Estimated by a model fitted to DFT

Task: estimate the ML-predicted r²SCAN+rVV10 result for TaC(100) covered by CuTe(001).
Answer: separation work 0.88 J/m²